Rough figures, taken from calculations and perturbed at random.

For the (Sr_Hf + N_O) complex in monoclinic HfO2, approximate DFT-HSE06 gives the binding energy Eb (positive if bound) for (N_O-Sr_Hf)^+2 formed from N_O^+4 + Sr_Hf^-2 as 2.51 eV.
The approximate DFT-r2SCAN prediction for the binding energy Eb (positive if bound) for (Al_Zn-V_O)^+1 formed from Al_Zn^+1 + V_O^0 of the (V_O + Al_Zn) complex in InGaZnO4 (P2/m, alloy in an ordered configuration) is -0.3 eV.
System: the (O_N + Ge_Al) complex in AlN; functional: approximate DFT-HSE06; binding energy Eb (positive if bound) for EF at midgap: -0.8 eV.
Property: binding energy Eb (positive if bound) for Fermi level at the host's own trapped hole's level; system: the (H_i + Mg_Hf) complex in ferroelectric orthorhombic HfO2 (remark: the host may rearrange around Mg_Hf–H_i(+2); a lower state of Mg_Hf–H_i(+2) may be missing; the host may rearrange around Mg_Hf(+1)); approximate DFT-HSE06 value: about 0.40 eV.
According to approximate DFT-HSE06, the binding energy Eb (positive if bound) for EF at midgap for the (V_La + Y_La) complex in hexagonal La2O3 equals 0.0 eV.
Within the approximate DFT-r2SCAN approximation, the binding energy Eb (positive if bound) for (S_C-C_i)^+2 formed from S_C^+2 + C_i^0 for the (C_i + S_C) complex in C (Fd-3m) takes the value about 1.07 eV.
The approximate DFT-HSE06 number for the binding energy Eb (positive if bound) for EF at the CBM of the (Sn_Si + Ga_Si) complex in Si is about 0.10 eV.
Density functional theory with approximate DFT-r2SCAN puts the binding energy Eb (positive if bound) for (Ge_Y-Zr_Y)^-1 formed from Ge_Y^-1 + Zr_Y^0 for Ge on Y's site next to Zr on Y's site in cubic Y2O3 (Ia-3) at about 1.0 eV.
Approximate DFT-r2SCAN binding energy Eb (positive if bound) for (Ti_Hf-Zr_Hf)^-2 formed from Ti_Hf^-2 + Zr_Hf^0 for the (Zr_Hf + Ti_Hf) complex in m-HfO2: about -0.06 eV.
